{"compound": "Mo(110)/GaN(10−10) interface", "method": "ML-r2SCAN+rVV10 with HSE06 band edges", "electron Schottky barrier [eV]": 1.1}
{"compound": "Fe(110) on BeAl2O4(100) (olivine structure)", "method": "ML-r2SCAN+rVV10 with HSE06 band edges", "electron Schottky barrier [eV]": 4.7}
{"compound": "Ir(001)/InTaO4(010) interface", "method": "ML-r2SCAN+rVV10 with HSE06 band edges", "electron Schottky barrier [eV]": 2.0}
{"compound": "Ag(111)/MgCO3(10−14) interface", "method": "ML-r2SCAN+rVV10 with HSE06 band edges", "electron Schottky barrier [eV]": 2.7}
{"compound": "Y(0001)/TeO2(100) interface", "method": "ML-r2SCAN+rVV10 with HSE06 band edges", "electron Schottky barrier [eV]": 1.6}
{"compound": "Be(0001) on LiCl(110) (rock salt structure)", "method": "ML-r2SCAN+rVV10 with HSE06 band edges", "electron Schottky barrier [eV]": 4.8}
{"compound": "Pd(001) on HfSiO4(100) (zircon structure)", "method": "ML-r2SCAN+rVV10 with HSE06 band edges", "electron Schottky barrier [eV]": 3.2}
{"compound": "Os(0001) on TiO2(001) (brookite structure)", "method": "ML-r2SCAN+rVV10 with HSE06 band edges", "electron Schottky barrier [eV]": 0.8}
{"compound": "Pb(111)/KBr(110) interface", "method": "ML-r2SCAN+rVV10 with HSE06 band edges", "electron Schottky barrier [eV]": 2.4}
{"compound": "Tl(0001)/BeAl2O4(100) interface", "method": "ML-r2SCAN+rVV10 with HSE06 band edges", "electron Schottky barrier [eV]": 4.8}
{"compound": "TiN(001)/Hf-ended SrHfO3(010) interface", "method": "ML-r2SCAN+rVV10 with HSE06 band edges", "electron Schottky barrier [eV]": 1.5}
{"compound": "Cu3Au(111) on BaF2(111) (fluorite structure)", "method": "ML-r2SCAN+rVV10 with HSE06 band edges", "electron Schottky barrier [eV]": 3.7}
{"compound": "Fe(110)/BaSO4(001) interface", "method": "ML-r2SCAN+rVV10 with HSE06 band edges", "electron Schottky barrier [eV]": 3.6}
{"compound": "Al3Sc(111)/Li2O(110) interface", "method": "ML-r2SCAN+rVV10 with HSE06 band edges", "electron Schottky barrier [eV]": 2.8}
{"compound": "Os(0001)/LaScO3(100) interface", "method": "ML-r2SCAN+rVV10 with HSE06 band edges", "electron Schottky barrier [eV]": 2.5}
{"compound": "Cr(110)/MgO(110) interface", "method": "ML-r2SCAN+rVV10 with HSE06 band edges", "electron Schottky barrier [eV]": 2.5}
{"compound": "Rh(111) on ZnO(10−10) (wurtzite structure)", "method": "ML-r2SCAN+rVV10 with HSE06 band edges", "electron Schottky barrier [eV]": 0.5}
{"compound": "NiAl(110)/ZnF2(110) interface", "method": "ML-r2SCAN+rVV10 with HSE06 band edges", "electron Schottky barrier [eV]": 1.2}
{"compound": "Cd(0001) on LiCl(001) (rock salt structure)", "method": "ML-r2SCAN+rVV10 with HSE06 band edges", "electron Schottky barrier [eV]": 3.7}
{"compound": "Rh(001)/YAlO3(100) interface", "method": "ML-r2SCAN+rVV10 with HSE06 band edges", "electron Schottky barrier [eV]": 3.7}
{"compound": "Sc(0001)/Y2Si2O7(110) interface", "method": "ML-r2SCAN+rVV10 with HSE06 band edges", "electron Schottky barrier [eV]": 1.4}
{"compound": "Ag(111)/PbWO4(001) interface", "method": "ML-r2SCAN+rVV10 with HSE06 band edges", "electron Schottky barrier [eV]": 1.2}
{"compound": "Tl(0001)/SnO2(101) interface", "method": "ML-r2SCAN+rVV10 with HSE06 band edges", "electron Schottky barrier [eV]": -0.2}
{"compound": "Cu(111)/YOF(0001) interface", "method": "ML-r2SCAN+rVV10 with HSE06 band edges", "electron Schottky barrier [eV]": 3.3}
{"compound": "Mo(110)/Al2SiO5(001) interface", "method": "ML-r2SCAN+rVV10 with HSE06 band edges", "electron Schottky barrier [eV]": 3.2}
{"compound": "CuAu(101) on AlF3(01−12) (rhombohedral trifluoride structure)", "method": "ML-r2SCAN+rVV10 with HSE06 band edges", "electron Schottky barrier [eV]": 2.2}
{"compound": "Ag(111) on LiGaO2(100) (β-NaFeO2 structure)", "method": "ML-r2SCAN+rVV10 with HSE06 band edges", "electron Schottky barrier [eV]": 2.1}
{"compound": "Zr(0001)/ZrSiO4(100) interface", "method": "ML-r2SCAN+rVV10 with HSE06 band edges", "electron Schottky barrier [eV]": 1.6}
{"compound": "Hf(0001)/YVO4(100) interface", "method": "ML-r2SCAN+rVV10 with HSE06 band edges", "electron Schottky barrier [eV]": 0.3}
{"compound": "Hf(0001)/YPO4(100) interface", "method": "ML-r2SCAN+rVV10 with HSE06 band edges", "electron Schottky barrier [eV]": 2.9}
{"compound": "Pb(001)/YPO4(100) interface", "method": "ML-r2SCAN+rVV10 with HSE06 band edges", "electron Schottky barrier [eV]": 3.3}
{"compound": "CoAl(110)/LaScO3(001) interface", "method": "ML-r2SCAN+rVV10 with HSE06 band edges", "electron Schottky barrier [eV]": 2.3}